Surrogate-model predictions

compound, theory, remark, work of separation [J m⁻²]
bcc Li(110) on a trigonal Si3N4(10-10) substrate, ML-estimated r²SCAN+rVV10, this method failed a lab check: work of separation, 2.68